| Compound | Space group | Case | Theory | Result |
|---|---|---|---|---|
| rhombohedral KGaS2 | #167 | (0001) slab | ML-r²SCAN | valence band maximum below the vacuum level 4.93 eV |
| orthorhombic Cs6ReGa8 | #42 | - | ML-HSE | predicted band gap E_g 0.18 eV |